Machine-learning estimates for known or invented materials

Q: What does ML-DD-r2SCANH with spin-orbit coupling give for Sr3LaSb3O9 (R3, no. 146)?
A: The excess of the least direct gap over the band gap by DD-r2SCANH is 0.09 eV.

Task: estimate the ML-DD-r2SCANH with spin-orbit coupling result for CaSi2O5 (P-1, no. 2).
Answer: excess of the least direct gap over the band gap by DD-r2SCANH 0.04 eV

Task: estimate the ML-DD-r2SCANH with spin-orbit coupling result for ordered Rb0.5K0.5Al3As3 (Pm, no. 6).
Answer: excess of the least direct gap over the band gap by DD-r2SCANH 0.06 eV

Task: estimate the ML-DD-r2SCANH with spin-orbit coupling result for Sc3AsSe6 (C222_1, no. 20).
Answer: excess of the least direct gap over the band gap by DD-r2SCANH 0.24 eV